Surrogate-model predictions

formula, space group, case, functional, remark, result
wurtzite gallium nitride, -, Cu_i-O_i associate, ML-estimated HSE, -, complex binding energy (positive = bound) for neutral defects 1.4 eV
monoclinic hafnium oxide, P21/c, C_O-K_i associate, surrogate HSE, shallow levels aren't counted, transition level ε(0/-) measured from the VBM 2.77 eV
alpha-SnO, P4/nmm, Te on O's site next to interstitial H, ML-estimated HSE, -, "complex binding energy (positive = bound) for n-type limit, EF = Ec 0.2 eV"
β-Ga2O3, C2/m, vacancy of Ga next to a vacancy of Ga, ML-predicted HSE, -, complex binding energy (positive = bound) for (Va_Ga-Va_Ga)[2-] from Va_Ga[-] + Va_Ga[-] 0.62 eV
alpha-alumina, -, Ti_Al-C_i associate, estimated HSE, -, complex binding energy (positive = bound) for (Ti_Al-C_i)[-] from Ti_Al[0] + C_i[-] 1.68 eV
AlN (aluminum nitride), P63mc, "interstitial Mn diffusion, wurtzite, charge state 0", ML-predicted r²SCAN, -, migration barrier 1 eV
zinc-blende gallium antimonide, F-43m, B_Ga-Si_Sb associate, surrogate HSE, -, complex binding energy (positive = bound) for (B_Ga-Si_Sb)[-] from B_Ga[0] + Si_Sb[-] -0.13 eV
SiC, P63mc, "Sn migration by the interstitial mechanism, 4H, charge -2", ML-predicted HSE, -, migration barrier 2.34 eV